| Compound | System | Functional | Energy to exchange two nearby atoms [eV] |
|---|---|---|---|
| gamma-MnP4 | one manganese and one phosphorus atom with their lattice sites swapped, charge: 0 | ML-r2SCAN | 3.82 |